Estimated by a model fitted to DFT

At the ML-estimated HSE06 level, the F_N-Ni_i pair in cubic BN shows a binding energy (positive if they attract) (Fermi level at the conduction band's bottom) of 2.48 eV.

According to estimated HSE06, Mg on In's site next to interstitial Cl in bixbyite In2O3 (Ia-3) has an energy lowering upon pairing, Mg_In(0) + Cl_i(+1) → Mg_In–Cl_i(+1) of 0.61 eV.